Machine-learning estimates for possibly hypothetical materials (not first-principles results).

Calculations on tetragonal Cs₂ScI₅ [I4mm, No. 107] with ML-r2SCAN+rVV10 shifted to the HSE06 gap yield a nc(589 nm) of 1.97.